# Approximate values from a learned model for known or invented materials

Crystal	Space group	Case	Method	Ionization potential [eV]
Bi6NpO12 (3-1-21)	R-3, #148	from the bulk band edges	ML-HSE06	5.99